{"formula": "In0.5625Al0.4375As0.75P0.25/InAs0.5P0.5 on InP(001)", "xc": "ML-HSE06 + spin-orbit coupling", "remark": "this method failed a lab check", "CBM of InAs0.5P0.5 relative to In0.5625Al0.4375As0.75P0.25 [eV]": -0.48}
{"formula": "junction between InxGa1−xP (x = 0.9375) and InAs (substrate: InP(001))", "xc": "ML-HSE06 + spin-orbit coupling", "remark": "this method failed a lab check", "CBM of InAs relative to In0.9375Ga0.0625P [eV]": -0.48}
{"formula": "junction between Si1−xGex (x = 0.59375) and Si1−xGex (x = 0.96875) (substrate: GaAs(001))", "xc": "ML-HSE06 + spin-orbit coupling", "remark": "this method failed a lab check", "CBM of Si0.03125Ge0.96875 relative to Si0.40625Ge0.59375 [eV]": 0.20}
{"formula": "junction between InxGa1−xAs (x = 0.75) and In0.6875Al0.3125As0.6875P0.3125 (substrate: InAs0.5625P0.4375(110))", "xc": "ML-HSE06 + spin-orbit coupling", "remark": "this method failed a lab check", "CBM of In0.6875Al0.3125As0.6875P0.3125 relative to In0.75Ga0.25As [eV]": 0.43}